Neural-network predictions for known or invented materials

With ML-r2SCAN+rVV10, we obtain for ZrGa5 [P-3m1, trigonal] a net magnetic moment μ of 0.000 μB per atom.
With ML-r²SCAN, we obtain for Y4RuCl4 [C2/c] a band gap Eg neglecting spin-orbit coupling (r2SCAN) of 0.78 eV.
Calculations on MgYO2Br [P21/m, monoclinic] with ML-r2SCAN+rVV10 yield an energy distance from the lowest conduction band to the next of 0.50 eV.
Calculations on Ca5VAg4MoAu [P-1, triclinic] with ML-r²SCAN yield a Debye sound velocity vD of 2.16 km/s.